A fitted model's guesses for possibly hypothetical materials.

## SnGa2La5(112) slab [I4/mcm, tetragonal]
ML-r2SCAN meta-GGA results
surface formation energy: 0.87 J/m2

## CsCdI3 (cesium cadmium triiodide) [P3, trigonal]
ML-r2SCAN meta-GGA results
modulus of rigidity: 4.16 GPa

## ordered GaSe0.75S0.25 [P6_3/mmc, hexagonal], Se antisite on the S site (Se_S), growth conditions giving the lowest defect formation energy
ML-r2SCAN+rVV10 with HSE06 band edges results
remark: further charges may be stable
midgap formation energy: -0.10 eV

## Ti2Ga3 on GaN(000-1)
ML-r2SCAN meta-GGA results
energy per unit interface area: 0.62 J/m2

## a-Nb28.6Hf2.5O53.7N15.2
ML-r2SCAN+rVV10 results
remark: a learned potential made the glass
density: 5.06 g/cm³

## Ta3Mg3Rb9Te14Se(001) slab [P2_1/c, monoclinic], from the bulk band edges
ML-r2SCAN+rVV10 results
E_vac − E_VBM: 4.54 eV

## EuSeO4 [Cmcm, orthorhombic]
ML-r2SCAN meta-GGA results
heat of formation: -1.79 eV per atom

## PbF2(111)/ZrSe2(0001) stack
ML-r2SCAN+rVV10 results
remark: this method failed a lab check
interfacial work of separation: 0.31 J/m2

## OsMo3(110) slab [Pm-3n, cubic]
ML-r2SCAN+rVV10 results
WF: 4.43 eV

## Ga2Rh4PtLi(01-18) slab [R-3m, rhombohedral]
ML-r2SCAN meta-GGA results
WF: 4.62 eV

## a-SiO1.45N0.36/AlGaAs2
ML-r2SCAN with hybrid band edges results
remark: a learned potential made the glass; this method failed a lab check
conduction band discontinuity (barrier for electrons): 2.63 eV

## Nb3SBr3Cl4 [P3m1]
ML-r2SCAN+rVV10 results
CBM effective mass: 3.7 mₑ

## LaMn3 [Fm-3m, cubic]
ML-r2SCAN meta-GGA results
plasma frequency ωp: 3.15 eV

## Ir(111)/Cu2CdSnTe4(001) contact
ML-r2SCAN+rVV10 with HSE06 band edges results
remark: this method failed a lab check
electron injection barrier: 0.22 eV

## amorphous tellurium lead tantalum oxide (Te0.53Pb0.28Ta0.19O1.815)
ML-r2SCAN meta-GGA results
remark: a learned potential made the glass
static k value: 22.3

## MoZrPaO6 [P-31c, trigonal], O vacancy hopping, ion charge: -2, path: the easiest
ML-r2SCAN+U on a learned potential's paths results
migration barrier Em: 1.07 eV